Estimates, from a fitted model

Columns: ML-estimated electronic dielectric constant; ML-estimated shear modulus [GPa]; ML-estimated static dielectric constant
TlAlS2, 6.0 16 25.1
BaGd2O4, 4.2 56 20.8
EuH3 (Pnma), 6.6 28 12.1
As₅Pd₄P₄, 19 53 20.5
ICl5, 4.1 5.2 5.3
KO₀.₆₄F₀.₃₆, 2.1 13 6.7
platinum difluoride, 3.8 24 5.9
Ge2Bi2Te4Se, 33 20 147
Ta₂AgF₁₁, 2.2 7.2 5.8
Ge0.82Sn0.18Te, 36 18 93
BaZnCd₄As₄, 14 27 23.2
O₁.₅Se₀.₅W, 9 71 14.7
Ga₄Co₃V₆O₂₄, 4.3 50 10.1
CaCu₃Sn₄O₁₂, 4.6 90 18.1
CsCr₂LiO₇, 3.3 11 6.8
thallium(III) bromide, 4.9 5.7 12.1
Bi2O7Se2, 4.9 26 26.0
SrBiGaO₄, 4.0 36 17.4
Sr₂MnO₃, 4.1 60 13.9
Eu3F16Ni2Rb3, 2.2 23 7.2
MnBi₀.₁₄Sb₁.₈₆S₄, 10 13 35.6
CsMnCuF₅, 2.5 19 7.1
iridium(III) iodide, 7.2 13 6.8
Sr₂Mg₂Fe₁₂O₂₂, 4.8 57 16.2
Sr₂Mg(ClO)₂, 3.2 38 10.7
Li9N0.52S3.48, 3.9 34 9.8
TlGdS₂, 7.1 25 23.0
AlInS₃, 5.0 19 9.9
manganese tetrafluoride, 2.8 18 5.5
Al₀.₉₄In₀.₀₆N (#186), 4.3 120 9.5
Sm₂NiO₄, 4.7 73 24.3
ClBr, 4.3 4.6 4.03